# Estimates from a network trained on simulations for known or invented materials (not simulated directly)

| formula | symmetry | case | functional | result |
|---|---|---|---|---|
| V3Ni4C2 | R-3m | (10-14) surface | an ML model of the study of adsorption in HSE06 (starting from r2SCAN's structures) | HSE06 adsorption energy of N -1.73 eV |
| magnesium hafnium oxide (MgHf₂O₅) | Cmcm | (110) facet | an ML model of the study of adsorption in HSE06+D4 (starting from r2SCAN's structures) | H* adsorption energy ΔE_ads (hybrid DFT, HSE06+D4) 1.43 eV |
| calcium silver phosphide (CaAg₄P₂) | Cmmm | (111) facet | ML-RPBE | RPBE-calculated hydrogen adsorption energy ΔE_H* 0.11 eV |
| palladium germanide (Pd₂Ge₃) | Pnma | (001) facet | ML-r2SCAN meta-GGA | CO adsorption energy using the regularized-restored SCAN (r²SCAN) functional -0.59 eV |
| tungsten niobium tin carbide (WNbSnC) | P3̄m1 | (0001) facet | ML-RPBE | RPBE-calculated oxygen adsorption energy ΔE_O* 0.85 eV |
| Fe3Rh4Sn | I4/mmm | (114) surface | ML-BEEF-vdW, on RPBE's structures | BEEF-vdW hydrogen adsorption energy E_ads -0.52 eV |
| strontium molybdenum oxide (Sr₂MoO₄) | Cmce | (001) facet | an ML model of the study of adsorption in HSE06 (starting from r2SCAN's structures) | HSE06 adsorption energy of H -0.39 eV |
| titanium tantalum nitride (TiTa₃N₆) | C2 | (101̄) facet | an ML model of the study of adsorption in HSE06+D4 (starting from r2SCAN's structures) | H* adsorption energy ΔE_ads (hybrid DFT, HSE06+D4) -0.56 eV |
| MgNbOsAl intermetallic | F4̄3m | (331) facet | an ML model of the study of adsorption in HSE06 (starting from r2SCAN's structures) | HSE06 adsorption energy of S -2.83 eV |
| (112)-oriented DyFe₂SiC surface | Cmcm | - | ML-RPBE | RPBE-calculated hydrogen adsorption energy ΔE_H* -0.83 eV |
| Rh₅Pb₃ intermetallic | Pbam | (001) facet | ML-RPBE | RPBE-calculated hydrogen adsorption energy ΔE_H* -0.48 eV |
| magnesium titanium sulfide (Mg₂Ti₅S₁₂) | P1̄ | (112) facet | an ML model of the study of adsorption in HSE06+D4 (starting from r2SCAN's structures) | F* adsorption energy ΔE_ads (hybrid DFT, HSE06+D4) 0.13 eV |